Compound	Symmetry	Case	Functional	Result
tetragonal AgPd₄O₅(121) surface	#84	-	an ML model of the study of adsorption in HSE06 (starting from r²SCAN's structures)	adsorption energy of O by HSE06 2.10 eV
orthorhombic CrPt₂(101) surface	#71	-	ML-RPBE	adsorption energy of CH3 by RPBE 0.67 eV
monoclinic HgAl₄S₃(121) surface	#13	-	ML-r2SCAN	adsorption energy of F by r2SCAN -1.82 eV
Rh3Cu2Sb	P-62m	(10-10) surface	ML-r2SCAN	adsorption energy of S by r2SCAN -1.93 eV
Li3Mg2Sc6TiS14	C2/m	(100) surface	ML-r2SCAN	adsorption energy of H2O by r2SCAN -0.88 eV
orthorhombic FeNi₅Ga₆(001) surface	#71	-	ML-r2SCAN	adsorption energy of CO by r2SCAN -1.48 eV
wurtzite-stannite Cu₂MgSiSe₄(001) surface	-	-	ML-RPBE	adsorption energy of O by RPBE 1.37 eV
hexagonal Ni₂Pb(101̄2) surface	#194	-	ML-r2SCAN	adsorption energy of NH3 by r2SCAN -0.64 eV
rhombohedral Ca₃Cd₂O₅(0001) surface	#166	-	an ML model of the study of adsorption in HSE06+D4 (starting from r²SCAN's structures)	adsorption energy of OH by HSE06+D4 1.57 eV
monoclinic Mg₄Ta₆Mo₆InGeN₉(001) surface	#12	-	ML-r2SCAN	adsorption energy of O by r2SCAN -0.34 eV
tetragonal YSm₂Rh₂(201) surface	#127	-	ML-RPBE	adsorption energy of C by RPBE 2.17 eV
rhombohedral Sc₄Hf₃TaNi₈(011̄2) surface	#166	-	ML-RPBE	adsorption energy of NH by RPBE -1.42 eV